# Approximate values from a learned model for known or invented materials (not first-principles results)

Ru(0001)/Fe2P-type Pd2Si(0001) stack; ML-r2SCAN+rVV10 (remark: this method failed a lab check); equilibrium contact angle: 83 deg
Zn(0001)/fluorite-type SrF2(110) stack; ML-r2SCAN+rVV10 (remark: this method failed a lab check); equilibrium contact angle: 101 deg
Pt(111)/delafossite-type CuAlO2(01−12) stack; ML-r2SCAN+rVV10 (remark: this method failed a lab check); equilibrium contact angle: 110 deg
Re(0001) on B-ended NbB2(0001) (aluminium diboride structure); ML-r2SCAN+rVV10 (remark: this method failed a lab check); equilibrium contact angle: 57 deg
Ga(010)/delafossite-type PtCoO2(01−12) stack; ML-r2SCAN+rVV10 (remark: this method failed a lab check); equilibrium contact angle: 44 deg
Pt(111)/rhombohedral MoB2-type MoB2(10−14) stack; ML-r2SCAN+rVV10 (remark: this method failed a lab check); equilibrium contact angle: 12 deg
Sn(100)/GeO2(101) (rutile type) stack; ML-r2SCAN+rVV10 (remark: this method failed a lab check); equilibrium contact angle: 56 deg
CoAl(110)/rock salt-type NaCl(110) stack; ML-r2SCAN+rVV10 (remark: this method failed a lab check); equilibrium contact angle: 146 deg
Mo(110)/ZrO2(210) (polar orthorhombic hafnia type) stack; ML-r2SCAN+rVV10 (remark: this method failed a lab check); equilibrium contact angle: 120 deg
CuPd(110)/Hf-terminated orthorhombic perovskite-type SrHfO3(101) stack; ML-r2SCAN+rVV10 (remark: this method failed a lab check); equilibrium contact angle: 104 deg
Pt(111)/V-terminated aluminium diboride-type VB2(0001) stack; ML-r2SCAN+rVV10 (remark: this method failed a lab check); equilibrium contact angle: 0 deg
Ag(111)/lithium metasilicate-type Li2SiO3(100) stack; ML-r2SCAN+rVV10 (remark: this method failed a lab check); equilibrium contact angle: 130 deg
Bi(0001)/zircon-type ZrSiO4(100) stack; ML-r2SCAN+rVV10 (remark: this method failed a lab check); equilibrium contact angle: 83 deg
Cr(110)/sinoite-type Si2N2O(010) stack; ML-r2SCAN+rVV10 (remark: this method failed a lab check); equilibrium contact angle: 94 deg
Fe(110) on TiSi-ended Ti5Si3(10−11) (Mn5Si3 structure); ML-r2SCAN+rVV10 (remark: this method failed a lab check); equilibrium contact angle: 70 deg
Rh(111)/Zr-terminated aluminium diboride-type ZrB2(0001) stack; ML-r2SCAN+rVV10 (remark: this method failed a lab check); equilibrium contact angle: 2 deg
Sb(0001)/anti-rutile-type Ti2N(110) stack; ML-r2SCAN+rVV10 (remark: this method failed a lab check); equilibrium contact angle: 0 deg
Al3Sc(111) on MgO(110) (rock salt structure); ML-r2SCAN+rVV10 (remark: this method failed a lab check); equilibrium contact angle: 77 deg
Co(0001) on RuO2(110) (rutile structure); ML-r2SCAN+rVV10 (remark: this method failed a lab check); equilibrium contact angle: 88 deg
Ti(0001)/TiO2(101) (anatase type) stack; ML-r2SCAN+rVV10 (remark: this method failed a lab check); equilibrium contact angle: 77 deg
Al(111)/B-terminated aluminium diboride-type ZrB2(0001) stack; ML-r2SCAN+rVV10 (remark: this method failed a lab check); equilibrium contact angle: 0 deg
Pd(001)/ζ-Fe2N-type V2C(110) stack; ML-r2SCAN+rVV10 (remark: this method failed a lab check); equilibrium contact angle: 0 deg
Mg(0001)/rutile-type ZnF2(110) stack; ML-r2SCAN+rVV10 (remark: this method failed a lab check); equilibrium contact angle: 58 deg
Ga(010)/litharge-type SnO(001) stack; ML-r2SCAN+rVV10 (remark: this method failed a lab check); equilibrium contact angle: 119 deg